Surrogate-model predictions

Formula & Symmetry & Case & Theory & Remark & Result \\
\hline
beta-Si3N4 & P63/m & iron substituting for silicon paired with a V_Si vacancy & estimated HSE06 & - & E_B (neutral) 0.97 eV \\
beta-Ga2O3 & C2/m & single Si atom replacing O and the Ti_Ga substitutional defect side by side & surrogate HSE06 & shallow levels aren't counted & thermodynamic charge transition level (+1/-1) from the valence band 3.16 eV \\
wurtzite GaN & - & Re_Ga-Cl_i complex & ML-HSE06 & shallow levels aren't counted & thermodynamic charge transition level (+1/0) from the valence band 2.43 eV \\
4H-SiC & P63mc & B on the C site next to an extra, interstitial Fe atom & surrogate HSE06 & shallow levels aren't counted & thermodynamic +2/+1 level above the valence band 0.41 eV \\
zinc-blende InP & - & P-site C with an adjacent P vacancy carrying total charge 0 & ML-r2SCAN & - & migration energy 2.31 eV \\
diamond (C) & - & nearest-neighbour configuration of an extra K atom between lattice sites and substitutional As on the C site & ML-predicted HSE06 & - & binding energy (positive if they attract) (As_C(0) + K_i(+1) + e⁻ → As_C–K_i(0)) 1.38 eV \\
InGaAs2 & P-4m2 & mobile interstitial W in the +3 charge state, ordered zinc-blende & ML-r2SCAN & - & long-range migration barrier 1.31 eV \\
zinc-blende GaSb & F-43m & nearest-neighbour pair of one O atom in place of a host Sb atom and substitutional Nb on the Ga site & ML-HSE06 & - & binding energy, neutral complex from neutral partners 0.55 eV \\
ZnSe & - & Sn on the Zn site paired with a Zn vacancy [0], zinc-blende & estimated r2SCAN & - & energy barrier for diffusion (excluding formation) 1.64 eV \\
cubic Y2O3 & Ia-3 & complex of substitutional Cu on the Y sublattice and a N_O substitution & estimated HSE06 & - & complex binding energy for total charge -3 -0.25 eV \\
cubic In2O3 & - & C-on-In substitution next to a single Li atom replacing In & ML-predicted HSE06 & - & binding energy associated with C_In(+1) + Li_In(-2) → C_In–Li_In(-1) 1.36 eV \\
MoS2 & P63/mmc & interstitial phosphorus diffusion, bulk 2H, charge +5 & estimated HSE06 & - & migration barrier 1.65 eV \\